Estimated by a model fitted to DFT

{"formula": "R3̄m As (0001) covered by Pm3̄m YbIn (111)", "xc": "estimated r2SCAN+rVV10", "W_sep [J/m2]": 1.08}
{"formula": "Fm3̄m Rh (111) covered by Pm3̄m LaSn₃ (111)", "xc": "estimated r2SCAN+rVV10", "W_sep [J/m2]": 3.3}
{"formula": "P21/m HfTe3(001) on C2/c ZrMo2O8(001)", "xc": "estimated r2SCAN+rVV10", "remark": "this method failed a lab check: work of separation", "W_sep [J/m2]": 0.36}
{"formula": "P4/nmm BaHBr (001) covered by Fm3̄m PbTe (110)", "xc": "estimated r2SCAN+rVV10", "W_sep [J/m2]": 0.36}